Rough figures, taken from calculations and perturbed at random.

Method: approximate r2SCAN; property: energy of segregation to the interface from within In$_{0.5}$Al$_{0.5}$As; structure: Ga in place of Al or In at the interface of In0.5Al0.5As on InP(001) (0.72×10¹⁴ per cm²); value: -0.1 eV.
When a vertical PbFI/WTe$_{2}$ heterostructure of monolayers is treated with approximate r2SCAN+rVV10 with HSE06 band edges, the CBO (PbFI relative to WTe$_{2}$) is about -0.56 eV.
Checked the approximate HSE06 peak energy of the highest guest-atom jump for migration of the $\mathrm{Ti_{Zn}}$–$\mathrm{V_{Zn}}$ pair in zinc-blende ZnS (F-43m, #216, q=0) and got 0.76 eV.
In the case of a pair made of a Zn vacancy and Sn on the Zn site in zinc monoxide, the pair binding energy (($\mathrm{Sn_{Zn}}$-$\mathrm{V_{Zn}}$)$^{+}$ formed from $\mathrm{Sn_{Zn}}^{2+}$ + $\mathrm{V_{Zn}}^{-}$, > 0 is attractive) from approximate r2SCAN is 1.79 eV.
At the approximate r2SCAN level, the activation barrier for migration along the (0 1 0) plane (upper bound) for $\mathrm{Au_{i}}$ diffusion in polar orthorhombic hafnium(IV) oxide (Pca2$_{1}$, #29, q=+3) is about 2.11 eV.
The pair binding energy (neutral defects, > 0 is attractive) obtained with approximate HSE06 for Al on Si's site next to P on Si's site in diamond cubic Si (Fd-3m) is about 2.17 eV.
Result for Si on Hf's site next to interstitial N in monoclinic HfO2 (P21/c) (remark: N_i can rearrange into a lower defect), approximate HSE06 level, pair binding energy (neutral defects, > 0 is attractive): about 1.65 eV.
For a system consisting of a pair made of F on the N site and Cd on the Ga site in gallium mononitride, the approximate HSE06 (+/-) thermodynamic transition level below the conduction band edge is about 0.21 eV.
Within approximate HSE06, the migration barrier for 3D diffusion for $\mathrm{Li_{i}}$ diffusion in magnesium monoxide (q=+1) comes to about 1.1 eV.
In approximate HSE06, the (0/-) thermodynamic transition level above the valence band edge associated with a pair made of Zr on the Hf site and Sc on the Hf site in m-hafnium(IV) oxide is 0.84 eV.
Approximate r2SCAN | the S-doped Cu Σ27(115) grain boundary (open substitutional site) | energy of segregation per defect | about -0.40 eV
The approximate r2SCAN peak energy of the highest guest-atom jump for migration of the $\mathrm{Au_{Nb}}$–$\mathrm{V_{Nb}}$ pair in columbium is about 1.50 eV.
Entry for a vertical In2Se3-oct/HfNI heterostructure of monolayers (remark: unreliable, as it has next to no gap; this method failed a lab check: barrier for holes): approximate r2SCAN+rVV10 with HSE06 band edges VBO (HfNI relative to In$_{2}$Se$_{3}$-oct) = about 0.45 eV.
For reference, the approximate HSE06 pair binding energy (neutral defects, > 0 is attractive) for a pair made of a substitutional N impurity and a substitutional Bi impurity in elemental silicon is 1.6 eV.
